CoBr₂F [Immm, orthorhombic] by ML-r2SCAN+U+rVV10 -> shear modulus 18.7 GPa